Estimates for ideal, clean interfaces

Compound, Theory, Remark, Result
R-3m PtCoO2(01-12) on a R-3m RbLaSe2(10-14) substrate, estimated r2SCAN+rVV10, this method failed a lab check: work of separation, interface separation energy 0.89 J m-2
I4/mmm ZrAl3(101) on a P63/mmc Ti2AlN(0001) substrate, estimated r2SCAN+rVV10, -, interface separation energy 3.75 J m-2
Fe(110)/BaF2(110) (fluorite type), estimated r2SCAN+rVV10, this method failed a lab check: a work of adhesion's change between two substrates, work of interfacial separation per unit area 0.51 J m-2
Fm-3m YP(100) on a Pm-3n Nb3Pt(100) substrate, estimated r2SCAN+rVV10, -, interface separation energy 2.54 J m-2
Mo(110) on RuO2(100) (rutile structure), estimated r2SCAN+rVV10, "this method has passed no lab check, and failed one on pairs that react", work of interfacial separation per unit area 4.25 J m-2
Fm-3m Ag(111) on a Fm-3m BaS(100) substrate, estimated r2SCAN+rVV10, this method failed a lab check: work of separation, interface separation energy 0.67 J m-2
P63mc InN(11-20) on F-43m TaRuSb(110), estimated r2SCAN+rVV10, -, interface separation energy 2.43 J m-2
Fm-3m Cu(111) on a R-3m NaTmS2(10-14) substrate, estimated r2SCAN+rVV10, this method failed a lab check: work of separation, interface separation energy 1.18 J m-2
P-62m TaN(10-10) on a P42/mnm RuO2(101) substrate, estimated r2SCAN+rVV10, -, interface separation energy 3.73 J m-2
I4/mcm CuAl2(110) on a Pm-3m VIr3(111) substrate, estimated r2SCAN+rVV10, -, interface separation energy 4.66 J m-2
I4/mmm Y2BiO2(001) on a Fm-3m Th(110) substrate, estimated r2SCAN+rVV10, -, interface separation energy 2.29 J m-2
Pnma SrHfO3(001) on an I-42d SiO2(100) substrate, estimated r2SCAN+rVV10, -, interface separation energy 2.17 J m-2